Surrogate-model predictions

| crystal | case | method | fixed-charge binding energy for P_Hf(+1) + Sc_Hf(-1) → P_Hf–Sc_Hf(0) [eV] |
|---|---|---|---|
| m-HfO2 | P_Hf-Sc_Hf pair | ML-predicted HSE06 | 0.44 |